Approximate values from a learned model for real and hypothetical materials

[ML-r²SCAN with HSE06 band edges] Zn5Al4S11 (P1), Al vacancy (remark: further charges may be stable): charge-state transition level (0/+) referenced to the VBM = 1.03 eV
[ML-r²SCAN+rVV10 with HSE06 band edges] AgCdInSe3 (Cm), Sn on In's site (remark: further charges may be stable): charge-state transition level (0/+) referenced to the VBM = 0.70 eV
[ML-DD-RSH-CAM] AlNbO4 (C2/m), tungsten incorporated on the niobium sublattice (remark: further charges may be stable): charge-state transition level (0/+) referenced to the VBM = 4.77 eV
[ML-r²SCAN with HSE06 band edges] Ca3Si8P14 (P21/c), S on P's site (remark: further charges may be stable): charge-state transition level (0/+) referenced to the VBM = 1.13 eV
[ML-r²SCAN with HSE06 band edges] Y4Ta3NbO16 (P1), interstitial Nb (remark: further charges may be stable): charge-state transition level (0/+) referenced to the VBM = 3.97 eV
[ML-r²SCAN+rVV10 with HSE06 band edges] ScAsSe4 (I-4), molybdenum incorporated on the arsenic sublattice (remark: further charges may be stable): charge-state transition level (0/+) referenced to the VBM = 0.90 eV
[ML-HSE] B (Pnnm), Ge on B's site (remark: further charges may be stable): charge-state transition level (0/+) referenced to the VBM = 1.94 eV
[ML-HSE] Sr6ZrO8 (Fm-3m), Nb on Zr's site (remark: further charges may be stable): charge-state transition level (0/+) referenced to the VBM = 4.39 eV
[ML-HSE] Ba4Si2O7F2 (P21/c), vacant fluorine site (remark: further charges may be stable): charge-state transition level (0/+) referenced to the VBM = 4.42 eV
[ML-HSE] ZnPbF6 (R-3), native fluorine interstitial (remark: further charges may be stable): charge-state transition level (0/+) referenced to the VBM = 0.99 eV
[ML-HSE] InGa3O6 (R-3), native oxygen interstitial (remark: further charges may be stable): charge-state transition level (0/+) referenced to the VBM = 1.21 eV
[ML-r²SCAN+rVV10 with HSE06 band edges] PbTe (Fm-3m), aluminum incorporated on the lead sublattice (remark: further charges may be stable): charge-state transition level (0/+) referenced to the VBM = 1.00 eV